## ZnZr2C2O (I-4)
ML-DFT (r2SCAN) results
predicted VBM–CBM gap: 0.3 eV

## P6_3/mmc Ti(0001) contact to R3m RbIO3(11-20)
ML-r²SCAN+rVV10 with HSE06 band edges results
remark: this method failed a lab check
n-type Schottky barrier height: 1.3 eV

## CsRbZrTe3 (P2_1/c), point defect H_i, in the growth limit that most favours this defect
ML-r²SCAN with HSE06 band edges results
remark: further charges may be stable
formation energy (EF = Eg/2): 1.3 eV

## LiS2(2 0 1) (Pnma), from the bulk band edges
ML-hybrid DFT (HSE06) results
valence band maximum below the vacuum level: 5.5 eV

## amorphous SiO2–HfO2 dielectric stack whose Ga–Gd–O interlayer contains 3.6×10¹⁴ cations per square centimetre (50% Ga and 50% Gd)
ML-DFT (r2SCAN) results
remark: a learned potential made the glass; this method failed a lab check; the HfO2 is largely crystalline
change in threshold voltage: -0.21 V

## GaAlSe3 (R3m)
ML-r²SCAN+rVV10 results
shear modulus of elasticity: 24 GPa

## NpNi2Ge2 (I4/mmm)
ML-hybrid DFT (HSE06) results
predicted VBM–CBM gap: 0.0 eV

## Ba2BiTaO6 (I4_1/a)
ML-r²SCANh results
clamped-ion dielectric permittivity ε(∞): 4.8